Wherever a method is named below, the value is a machine-learned estimate of what it would give, not a calculation or measurement. Some random noise has been added.

For the binding energy (neutral pair from neutral constituents, energy released on pairing) for a H–S defect pair (H_i–S_i) in anatase (titanium dioxide), the ML-estimated DFT-HSE06 value is 2.3 eV.
Going by ML-estimated DFT-HSE06, the E$_{bind}$ (neutral defects, energy released on pairing) for a Te–C defect pair (Te$_\text{O}$–C$_\text{O}$) in alpha-quartz silicon dioxide should be about 1.1 eV.
Applied to the Se_O–Sc_Al complex in alpha-alumina, ML-estimated DFT-HSE06 gives the binding energy Eb for neutral pair from neutral constituents (isolated defects minus complex) as about 0.3 eV.
According to ML-estimated DFT-HSE06, the binding energy (positive if they attract) (between neutral defects) for interstitial Ag next to interstitial F in C (Fd-3m) equals about 4.98 eV.
When the (O(P) + B(i)) complex in zincblende indium phosphide is treated with ML-estimated DFT-HSE06, the binding energy (positive if they attract) (between neutral defects) is about 2.9 eV.
